Output of a DFT surrogate for possibly hypothetical materials.

According to ML-r2SCAN+rVV10 with HSE06 band edges, monolayer WSSe (S side down) on Ir(111) (remark: this method failed a lab check) has an n-SBH of 0.8 eV.
According to ML-r2SCAN+rVV10 with HSE06 band edges, ML SnSe$_{2}$ in contact with TiC(100) (remark: this method failed a lab check) has an n-SBH of 0.1 eV.
According to ML-r2SCAN+rVV10 with HSE06 band edges, monolayer HfS2 on Ag(110) (remark: this method failed a lab check) has an n-SBH of 0.2 eV.
At the ML-r2SCAN+rVV10 with HSE06 band edges level, ML MoTe$_{2}$ in contact with Pd(111) (remark: this method failed a lab check) shows an n-SBH of 0.9 eV.
According to ML-r2SCAN+rVV10 with HSE06 band edges, ML α-In$_{2}$Se$_{3}$ (octahedral In down) in contact with Rh(110) (remark: this method failed a lab check) has an n-SBH of -0.2 eV.
According to ML-r2SCAN+rVV10 with HSE06 band edges, monolayer InSe on Re(10-10) (remark: this method failed a lab check) has an n-SBH of 1.0 eV.
According to ML-r2SCAN+rVV10 with HSE06 band edges, monolayer arsenene on 1T-TaSe2 (remark: this method failed a lab check) has an n-SBH of 1.3 eV.
At the ML-r2SCAN+rVV10 with HSE06 band edges level, ML MoTe$_{2}$ in contact with 1T-TaSe$_{2}$ (remark: this method failed a lab check) shows an n-SBH of 1.1 eV.